Estimated by a model fitted to DFT

Formula & Space group & Case & Functional & Result \\
\hline
cubic yttrium oxide & - & Ge_Y–Fe_Y complex & ML-predicted HSE & binding energy (positive if they attract) (Fe_Y(-1) + Ge_Y(+1) → Fe_Y–Ge_Y(0)) 0.63 eV \\
ZrSiO4 & I41/amd & In on Si's site next to Re on Zr's site & ML-estimated HSE & binding energy (positive if they attract) (In_Si(-1) + Re_Zr(+1) → In_Si–Re_Zr(0)) 0.58 eV \\
zinc-blende InP & F-43m & Ga on In's site next to Ti on In's site & ML-predicted HSE & binding energy (positive if they attract) (between neutral defects) -0.03 eV \\
GaP (gallium phosphide) & - & Cᵢ–S_P complex & surrogate HSE & binding energy (positive if they attract) (S_P(+1) + C_i(-1) → S_P–C_i(0)) 0.81 eV \\